Machine-learning estimates for materials that may not exist.

compound; space group; functional; intrinsic resistivity at 300 K [μΩ cm]
MoSi12As6; R-3; ML-PBEsol; 93
Ga4Ir4Sr3; #217; ML-PBEsol + SOC; 104
PtCo2Sb6; #162; ML-r²SCAN; 25.9
LaFeGe2; Cmmm; ML-PBEsol + SOC; 90
LuNSi; #62; ML-r²SCAN; 32.4
iron(II,III) sulfide (Fe3S4); #139; ML-PBEsol; 73
IrNi2Sb6; #162; ML-r²SCAN; 26.9
Bi3Ba2; #71; ML-PBEsol + SOC; 84
Am2BrClO2; #11; ML-PBEsol + SOC; 101
Nb2CrN3; #71; ML-r²SCAN; 41.3
Y2Al4V15Pd; Cm; ML-r²SCAN; 199
Mn2YSi2; #139; ML-PBEsol; 47